Machine-learning estimates, not calculations

Ag(001) on SiC(10−10) (4H structure) by surrogate r2SCAN+rVV10 (remark: this method failed its lab check) => work of separation 2.12 J/m²
Yb(100) deposited on GdGaO3(100) by surrogate r2SCAN+rVV10 (remark: this method failed a lab check: work of separation) => work of separation 1.35 J/m²
SrIn2O4(100) deposited on BaPdS2(110) by surrogate r2SCAN+rVV10 => work of separation 1.17 J/m²
ThNi2(10-11) deposited on Ti(0001) by surrogate r2SCAN+rVV10 => work of separation 3.71 J/m²